{"compound": "monoclinic VPd2Au6", "space_group": "C2/m, No. 12", "method": "ML-r²SCAN", "plasma frequency [eV]": 3.27}
{"compound": "orthorhombic La7Pt2In2", "space_group": "Cmmm, No. 65", "method": "ML-r²SCAN", "plasma frequency [eV]": 2.22}
{"compound": "monoclinic TaSi", "space_group": "C2/c, No. 15", "method": "ML-r²SCAN, from the Fermi surface", "mean plasma frequency [eV]": 3.70}
{"compound": "orthorhombic ScMoPt3", "space_group": "Cmcm, No. 63", "method": "ML-r²SCAN", "plasma frequency [eV]": 3.46}